Estimates for ideal, clean interfaces

Task: estimate the surrogate r2SCAN+rVV10 result for P63/mcm Zr5Al3C(10-11) on C2/m TiO(001).
Answer: work of separation 2.9 J/m²

Task: estimate the surrogate r2SCAN+rVV10 result for a P4/nmm LaOCl (001)/P6₃/mmc Al₅C₃N (0001) stack.
Answer: work of separation 0.3 J/m²

Q: What does surrogate r2SCAN+rVV10 give for a R-3m KNdS₂ (0001)/P6₃/mmc WS₂ (0001) stack?
A: The work of separation is 0.2 J/m².

Task: estimate the surrogate r2SCAN+rVV10 result for an I-42d CdGeAs₂ (110)/Immm Na₂PtO₂ (011) stack.
Answer: work of separation 0.5 J/m²

Task: estimate the surrogate r2SCAN+rVV10 result for an I4₁/amd YSi₂ (101)/I-4 ZnGa₂Se₄ (001) stack (remark: this method failed a lab check: work of separation).
Answer: work of separation 1.8 J/m²

Q: What does surrogate r2SCAN+rVV10 give for a P6₃/mmc Zr (10-11)/Pm-3m NiAl (110) stack?
A: The work of separation is 3.6 J/m².

Task: estimate the surrogate r2SCAN+rVV10 result for a Pbcn W₂C (010)/P-1 Ca₂V₂O₇ (100) stack (remark: this method failed a lab check: work of separation).
Answer: work of separation 2.9 J/m²

Task: estimate the surrogate r2SCAN+rVV10 result for a P6₃/mcm Hf₅Ge₃ (10-11)/Cmcm Zr₃AlN (001) stack.
Answer: work of separation 2.9 J/m²